# Neural-network predictions for possibly hypothetical materials

When Rb2MoO8 (space group P21/c) is calculated with ML-DFT (r2SCAN) (remark: without LO-TO splitting), the highest optical phonon frequency at Γ is 1041 cm⁻¹.
We ran ML-DFT (r2SCAN) on SrGeO2 (space group Pbcm) (remark: without LO-TO splitting) and found that its highest optical phonon frequency at Γ is 709 cm⁻¹.
When KCaMgAlSi4O12 (space group C2) is calculated with ML-r2SCAN+U (remark: without LO-TO splitting), the highest optical phonon frequency at Γ is 1102 cm⁻¹.
When Tl2GeTe3 (space group No. 62) is calculated with ML-r2SCAN+rVV10 (remark: without LO-TO splitting), the highest optical phonon frequency at Γ is 227 cm⁻¹.
When SrNbWO6 (space group P42/mmc) is calculated with ML-DFT (r2SCAN) (remark: without LO-TO splitting), the highest optical phonon frequency at Γ is 846 cm⁻¹.
When K6NdY2Sc3Se6S6 (space group No. 2) is calculated with ML-r2SCAN+rVV10 (remark: without LO-TO splitting), the highest optical phonon frequency at Γ is 314 cm⁻¹.
We ran ML-DFT (r2SCAN) on Al2RhSe5 (space group C2/m) (remark: without LO-TO splitting) and found that its highest optical phonon frequency at Γ is 392 cm⁻¹.
When B3As2P (space group No. 36) is calculated with ML-r2SCANh (remark: without LO-TO splitting), the highest optical phonon frequency at Γ is 798 cm⁻¹.